Machine-learning estimates, not calculations

rutile SnO2, defect pair of an iron dopant on a tin site and a gallium dopant on a tin site (Fe_Sn–Ga_Sn) by estimated DFT-HSE06 => complex binding energy (Fe_Sn^{×} + Ga_Sn′ -> (Fe_Sn–Ga_Sn)′, positive = bound) 0.08 eV
monoclinic ZrO2 (P21/c), Se on O's site next to Ti on Zr's site by ML-predicted DFT-HSE06 => complex binding energy (neutral pair from neutral constituents, positive = bound) 0.63 eV
monoclinic Ga2O3, defect pair of a manganese dopant on a gallium site and a strontium dopant on a gallium site (Mn_Ga–Sr_Ga) by surrogate DFT-HSE06 => complex binding energy (Mn_Ga′ + Sr_Ga′ -> (Mn_Ga–Sr_Ga)′′, positive = bound) -0.44 eV
MgO (Fm-3m), Ge on Mg's site next to Sc on Mg's site by ML-predicted DFT-HSE06 => complex binding energy (Ge_Mg′′ + Sc_Mg^{×} + e⁻ -> (Ge_Mg–Sc_Mg)′′′, positive = bound) 1.04 eV
alpha-quartz SiO2, defect pair of a boron dopant on a silicon site and carbon in an interstitial position (B_Si–C_i) by ML-estimated DFT-HSE06 => complex binding energy (B_Si′ + C_i^{••} -> (B_Si–C_i)^{•}, positive = bound) 4.92 eV
zinc-blende GaAs (F-43m), Al on Ga's site next to Nb on Ga's site by ML-DFT-HSE06 => complex binding energy (Al_Ga^{×} + Nb_Ga^{•} -> (Al_Ga–Nb_Ga)^{•}, positive = bound) 0 eV
cubic CeO2, Ag on Ce's site next to Ag on Ce's site by estimated DFT-HSE06 => complex binding energy (Ag_Ce′ + Ag_Ce^{×} -> (Ag_Ce–Ag_Ce)′, positive = bound) 1.02 eV
cubic Y2O3 (Ia-3), Sc on Y's site next to interstitial vanadium (V, which isn't a vacancy) by estimated DFT-HSE06 => complex binding energy (neutral pair from neutral constituents, positive = bound) 0.36 eV
rhombohedral LaAlO3, defect pair of a silver dopant on an aluminum site and a gallium dopant on a lanthanum site (Ag_Al–Ga_La) by surrogate DFT-HSE06 => complex binding energy (Ag_Al′ + Ga_La^{×} -> (Ag_Al–Ga_La)′, positive = bound) 0.7 eV
InGaZnO4 (P2/m), defect pair of a boron dopant on an indium site and hydrogen in an interstitial position (B_In–H_i), compositionally ordered alloy by ML-estimated DFT-HSE06 => complex binding energy (neutral pair from neutral constituents, positive = bound) 0.93 eV
InP, defect pair of a boron dopant on an indium site and a germanium dopant on an indium site (B_In–Ge_In) by surrogate DFT-HSE06 => complex binding energy (B_In^{×} + Ge_In^{•} -> (B_In–Ge_In)^{•}, positive = bound) -0.08 eV
GaP, defect pair of a selenium dopant on a phosphorus site and a gallium-site vacancy (Se_P–V_Ga) by ML-estimated DFT-HSE06 => complex binding energy (Se_P^{•} + V_Ga′′′ -> (Se_P–V_Ga)′′, positive = bound) 1.75 eV
AlN, defect pair of a phosphorus dopant on an aluminum site and an aluminum-site vacancy (P_Al–V_Al) by surrogate DFT-HSE06 => complex binding energy (P_Al^{••} + V_Al′ -> (P_Al–V_Al)^{•}, positive = bound) 2.01 eV
ZnSe, defect pair of a magnesium dopant on a zinc site and a nitrogen dopant on a selenium site (Mg_Zn–N_Se) by ML-predicted DFT-HSE06 => complex binding energy (neutral pair from neutral constituents, positive = bound) 0.4 eV
rutile (TiO2), defect pair of a carbon dopant on an oxygen site and a titanium-site vacancy (C_O–V_Ti) by ML-DFT-HSE06 => complex binding energy (neutral pair from neutral constituents, positive = bound) 8.74 eV
HfO2 (Pca21), defect pair of a hafnium-site vacancy and lithium in an interstitial position (V_Hf–Li_i) by estimated DFT-HSE06 => complex binding energy (V_Hf^{×} + Li_i^{•} -> (V_Hf–Li_i)^{•}, positive = bound) 1.87 eV